ML-r2SCAN predicts that the (001) face of AgCuTlF6 (C2/c) (from the bulk band edges) has an ionization potential of 6.3 eV.